Compound	Theory	Interface dipole Δ [eV]
I4/mmm RbAgO(110)/Fd3̄m germanium(111) junction, lattice match 3	ML-r2SCAN+rVV10	-2.78
I4/mmm protactinium(101)/P6̄m2 indium monoselenide (0001) junction	ML-r2SCAN+rVV10	-1.57
Pnnm In4Te3(010) on Fd-3m Ca2Nb2O7(110)	ML-r2SCAN+rVV10	0.80
Pmc2₁ ScAlN₂(010) [wurtzite (10-10)]/P2/c indium tantalate (010) junction	ML-r2SCAN+rVV10	-1.25
Fm-3m LiI(100) on P4/nmm LaOF(001)	ML-r2SCAN+rVV10	-0.21
F4̄3m aluminum phosphide (111)B/I4₁/amd zirconium silicate (100) junction	ML-r2SCAN+rVV10	0.95
P63/mmc Ti(10-11) on I-42d ZnSnAs2(100)	ML-r2SCAN+rVV10	-0.44
P-6m2 InSe(0001) on P63/mmc SrAgP(0001)	ML-r2SCAN+rVV10	2.28
Pmmn Cu₃Sn(100)/Fm3̄m xenon(111) junction	ML-r2SCAN+rVV10	0.39
I4̄2d silver aluminum telluride (101)/P6̄m2 indium monoselenide (0001) junction	ML-r2SCAN+rVV10	0.12
I4/mcm thallium indium ditelluride (110)/P6₃cm gadolinium indate (101̄0) junction	ML-r2SCAN+rVV10	0.25
Cmcm CaTi₂O₄(001)/Cm InGa₃N₄(010) [wurtzite (11-20)] junction	ML-r2SCAN+rVV10	-1.19